formula, theory, remark, Schottky barrier to the conduction band [eV]
ML BiOI/Re (10-10), ML-r²SCAN+rVV10 with HSE06 band edges, this method failed a lab check, -0.52
ML PdSe2/Au (111), ML-r²SCAN+rVV10 with HSE06 band edges, this method failed a lab check, 0.87
ML BiOBr/AuIn2 (111), ML-r²SCAN+rVV10 with HSE06 band edges, this method failed a lab check, -0.41
ML GaTe/ZrSiTe, ML-r²SCAN+rVV10 with HSE06 band edges, this method failed a lab check, 1.35
ML GaS/Rh (111), ML-r²SCAN+rVV10 with HSE06 band edges, this method failed a lab check, 1.00
ML HfSe2/Au (111), ML-r²SCAN+rVV10 with HSE06 band edges, this method failed a lab check, 0.25
monolayer ZrNCl on ZrTe2, ML-r²SCAN+rVV10 with HSE06 band edges, this method failed a lab check, 0.40
monolayer ZrS3 on ZrSiSe, ML-r²SCAN+rVV10 with HSE06 band edges, this method failed a lab check, 0.29
ML GeS/PtTe2, ML-r²SCAN+rVV10 with HSE06 band edges, this method failed a lab check, 1.18
monolayer SnO on Pd(100), ML-r²SCAN+rVV10 with HSE06 band edges, this method failed a lab check, 2.08
ML PtSe2/MoSi2 (110), ML-r²SCAN+rVV10 with HSE06 band edges, this method failed a lab check, 0.85
ML α-In2Se3 (tetrahedral In down)/Al (110), ML-r²SCAN+rVV10 with HSE06 band edges, this method failed a lab check, 0.15